Output of a DFT surrogate (not simulated directly):

A neutral vacancy on the Ga sublattice in Sr5Ga2Bi (I4/mcm, #140) (Ga-rich) was studied in ML-r²SCAN+rVV10, where its defect formation enthalpy ΔHf equals 1.4 eV.

Within ML-r²SCAN, a neutral Lu vacancy in RbBaLuSeO6 (F-43m) (Lu-rich) is found to have a defect formation enthalpy ΔHf of 13.4 eV.

A neutral vacancy on the Au sublattice in Au6In2Sb (P-3m1, #164) (Au-rich) was studied in ML-r²SCAN, where its defect formation enthalpy ΔHf equals 0.2 eV.

Within ML-r²SCAN+rVV10, a neutral As vacancy in ZnGa6SiAs8 (F-43m) (As-rich) is found to have a defect formation enthalpy ΔHf of 3.3 eV.

A neutral Ge vacancy in DyCuGe (I4/mmm) (Ge-rich) was studied in ML-r²SCAN, where its defect formation enthalpy ΔHf equals 3.0 eV.

A neutral O vacancy in Ba2As2O7 (Cmcm) (O-rich) was studied in ML-r²SCAN, where its defect formation enthalpy ΔHf equals 1.7 eV.

A neutral vacancy on the Mo sublattice in PuSiMo2PC (Pmc2_1, #26) (Mo-rich) was studied in ML-r²SCAN, where its defect formation enthalpy ΔHf equals 2.5 eV.

Within ML-r²SCAN, a neutral vacancy on the Na sublattice in ordered Na2InSb0.5P0.5 (Amm2, #38) (Na-rich) is found to have a defect formation enthalpy ΔHf of 1.3 eV.

A neutral vacancy on the Ga sublattice in BiGa2Al(BSe3)4 (C2, #5) (Ga-rich) was studied in ML-r²SCAN, where its defect formation enthalpy ΔHf equals 3.3 eV.

A neutral vacancy on the Pt sublattice in PtPd5 (Cmmm, #65) (Pt-rich) was studied in ML-r²SCAN, where its defect formation enthalpy ΔHf equals 1.3 eV.

A neutral vacancy on the Sr sublattice in Sr3Ni4Zn2 (C2/m, #12) (Sr-rich) was studied in ML-r²SCAN, where its defect formation enthalpy ΔHf equals 2.1 eV.

Within ML-r²SCAN, a neutral vacancy on the Ni sublattice in NiAu (P6_3/mmc, #194) (Ni-rich) is found to have a defect formation enthalpy ΔHf of 0.4 eV.